Approximate values: calculated results with some random noise added.

Approximate HSE | a pair made of a carbon-on-oxygen substitution and a silicon-on-hafnium substitution in HfO2 (Pca21) | metastable (0/-1) acceptor level below the conduction band | about 2.70 eV
We consider YOBr on In2Se3-tet (remark: this method failed a lab check: barrier for holes), for which the approximate r²SCAN+rVV10 with HSE06 band edges barrier height for holes going from In2Se3-tet to YOBr is 2.50 eV.
In this work, the (+1/-1) transition level above the valence band for a pair made of a chlorine-on-oxygen substitution and an yttrium-on-aluminum substitution in sapphire (Al2O3) (remark: the host may rearrange around Cl_O–Y_Al(-1)) at the approximate r²SCAN level is 6.88 eV.
For K_i diffusion in GeO2 (P3121, α-quartz, +1 charge state), the three-dimensional diffusion barrier (upper limit) at the approximate r²SCAN level of theory is 1.20 eV.
Our approximate r²SCAN+rVV10 with HSE06 band edges estimate of the barrier height for electrons going from InTaO4 to GeO2 for P42/mnm GeO2(100) on P2/c InTaO4(010) is about -3.63 eV.
Density functional theory with approximate r²SCAN puts the E_seg (from bulk Ge) for O as an interstitial at the interface of Ge on Si0.25Ge0.75(001) (1.59×10¹⁴ per cm²) (remark: the alloy is an ordered stand-in) at about -1.8 eV.
Note that the approximate r²SCAN with HSE06 band edges EF − Ev at the interface for a-Al2O3 covered by largely disordered AlPt (remark: a learned potential made the glass; doubtful) is 3.92 eV.
Method: approximate r²SCAN; property: interfacial interstitial energy relative to the main interface site; structure: H as an interstitial at the interface of Ge on Si(111) (1.95×10¹⁴ per cm²); value: about 0.0 eV.
When vacancy-mediated aluminum diffusion on the ruthenium sublattice in Ru (P63/mmc, hcp) is treated with approximate r²SCAN, the E_bind of the vacancy-impurity complex (attractive if > 0) is about 0.24 eV.
For the interface of Al0.5Ga0.5As on GaAs(001), approximate r²SCAN gives the barrier height for holes going from Al0.5Ga0.5As to GaAs as about -0.3 eV.
For O on C's site next to S on C's site in C (Fd-3m) (remark: O_C–S_C(0) has rearranged away from the named sites), the complex binding energy (energy cost of separating the pair) for neutral defects at the approximate HSE level of theory is about 5.61 eV.
Modelling Al0.5625Ga0.4375Sb/In0.4375Al0.5625P0.4375Sb0.5625 on GaSb(001) with approximate HSE06+SOC, one finds that the barrier height for holes going from Al0.5625Ga0.4375Sb to In0.4375Al0.5625P0.4375Sb0.5625 is 0.39 eV.
Approximate HSE complex binding energy (energy cost of separating the pair) for neutral defects for Cl on O's site next to Mg on Zn's site in wurtzite ZnO (P63mc): -0.19 eV.
[approximate r²SCAN] The E_bind of the vacancy-impurity complex (attractive if > 0) for vacancy-mediated magnesium diffusion on the rhodium sublattice in Rh (Fm-3m, fcc) is 0.1 eV.
We consider N_i diffusion in YF3 (Pnma, orthorhombic, -3 charge state) (remark: r2SCAN's barrier changed by +0.31 eV from the smaller supercell to the larger, so it may not be converged in the cell's size), for which the approximate r²SCAN upper bound on the migration barrier in the (1 0 0) plane is 1.71 eV.
The metastable (0/-1) acceptor level above the valence band obtained with approximate PBE0 for Hf vacancy in HfSiO4 (I41/amd) is 2.63 eV.
Turning to monolayer HfSe2 supported on NbC (100), the approximate r²SCAN+rVV10 work of adhesion W_adh for rigid separation amounts to 0.7 J/m².
